compound & symmetry & functional & cohesive energy of the solid [eV/atom] \\
\hline
Mg$_2$AlIr$_8$ & P4/mmm, tetragonal & ML-DFT-r2SCAN & 6.0 \\